Formula; Symmetry; System; Functional; Remark; Result
monoclinic Mg4NiAs2Pd3Pt8; Pm; -; ML-DFT-r2SCAN; -; bulk modulus B0 166 GPa
orthorhombic ZnHf2O5; Cmcm; -; ML-DFT-r2SCAN; -; low-frequency dielectric constant 14.9
orthorhombic InIrTaTe2; Pnma; -; ML-r2SCAN+rVV10; -; bulk modulus B0 50.3 GPa
Mg4Te3S; Pmn21; Al on Mg's site, in the growth that favours it most; ML-r2SCAN+rVV10 with HSE06 band edges; further charges may be stable; E_form (EF at midgap) 0.08 eV
triclinic N16H12Se5; P-1; -; ML-r2SCAN+rVV10; -; predicted bandgap energy 2.25 eV
BiAlO3; R-3; -; ML-DFT-HSE06; -; high-frequency dielectric constant ε∞ 3.73
a-Si0.45Ta0.26Al0.2K0.09O1.895; -; -; ML-r2SCAN+rVV10; a learned potential made the glass; formation energy per atom -3.00 eV per atom
Cd0.125Mg0.875S–In0.5625Ga0.4375As0.875P0.125 heterointerface (substrate: GaAs(001)); -; -; ML-HSE06+SOC; this method failed a lab check; hole barrier from Cd0.125Mg0.875S into In0.5625Ga0.4375As0.875P0.125 -2.39 eV
Y2Si2O7; P-1; Ga on Si's site; ML-DFT-HSE06; further charges may be stable; (1−/0) acceptor level above the valence band 1.06 eV
PbHf0.25Sn0.75O3–SrZr0.5Sn0.5O3 heterointerface (substrate: YLuO3(001)); -; -; an ML model of a dielectric-dependent hybrid+SOC; this method failed a lab check; electron barrier from PbHf0.25Sn0.75O3 into SrZr0.5Sn0.5O3 2.28 eV
Hf3TaRu12N8; C2; -; ML-DFT-r2SCAN; -; modulus of rigidity (G) 158 GPa
Y(OH)2Br; P21/m; -; ML-r2SCAN+rVV10; -; predicted bandgap energy 4.38 eV
La2Se2S; Cmcm; at 300 K; ML-DFT-r2SCAN; -; lattice contribution to thermal conductivity in the isotopically pure limit 2.10 W/m-K
monoclinic CsSbS2; P21/c; (011) facet; ML-DFT-r2SCAN; -; E_surf 0.16 J/m^2
Sr5Ca3H24Ru4; P-1; -; ML-DFT-r2SCAN; -; bulk modulus B0 54 GPa
AcP2; C2/c; neutral P vacancy, P-rich; ML-DFT-r2SCAN; -; formation energy E_f 1.72 eV
monoclinic C12H10N2PtAl2; C2/c; -; ML-r2SCAN+rVV10; -; heat of formation -0.07 eV per atom
W3Te2Se4; P-6m2; Br on Se's site; ML-r2SCAN+rVV10 with HSE06 band edges; further charges may be stable; (0/1+) donor level above the valence band 0.98 eV
In(101)/1L GaTe; -; -; ML-r2SCAN+rVV10 with HSE06 band edges; this method failed a lab check; n-type Schottky barrier 0.41 eV
monoclinic NdNb3O9; C2/m; (31-1) facet; ML-DFT-r2SCAN; 4f levels left out; ionization potential (IP) 6.58 eV
tetragonal Cu8GeSi3O16; P-4m2; -; ML-r2SCAN+U; -; bulk modulus B0 128 GPa
AgTa0.75Nb0.25O3–BaTiO3 heterointerface (substrate: La0.5Bi0.5LuO3(001)); -; -; an ML model of a dielectric-dependent hybrid+SOC; this method failed a lab check; hole barrier from AgTa0.75Nb0.25O3 into BaTiO3 0.24 eV
tetragonal Co4SnSe8; P-4; -; ML-DFT-r2SCAN; -; low-frequency dielectric constant 16.5
monoclinic Ca2YGaIr2; Pm; -; ML-r2SCAN, from the Fermi surface; -; mean plasma frequency 2.89 eV
monoclinic BaY2SnSe6; C2/m; Y/Sn site exchange, charge: 0; ML-r2SCAN+rVV10; -; formation energy of a pair of neighbouring anti-site defects 0.30 eV
monoclinic FeMnO3; Cc; -; ML-r2SCAN+U and HSE06; -; low-frequency dielectric constant 17.8
NaErS2(10-14)/SiGe(110); -; -; ML-r2SCAN+rVV10 with HSE06 band edges; 4f levels left out; hole barrier from NaErS2 into SiGe -2.27 eV
Ni2AsSe2 bilayer; -; -; ML-r2SCAN+rVV10; this method failed a lab check; work of separation W_sep 0.415 J/m^2
a-Ti0.82Y0.18O1.91; -; -; ML-r2SCAN+rVV10; a learned potential made the glass; mass density 4.22 g/cc
Zn0.8125Cd0.1875S–ZnSe0.75Te0.25 heterointerface (substrate: Zn0.6875Mg0.3125S(001)); -; -; ML-HSE06+SOC; this method failed a lab check; hole barrier from Zn0.8125Cd0.1875S into ZnSe0.75Te0.25 -1.29 eV
interface between ZrCr2 and Ga2AsSb(001); -; -; ML-DFT-r2SCAN; -; interface energy per unit area -0.04 J/m^2
amorphous silicon magnesium oxynitride (Mg/(Si+Mg) = 0.09, N/(N+O) = 0.64); -; -; ML-r2SCAN+rVV10; a learned potential made the glass; mass density 2.87 g/cc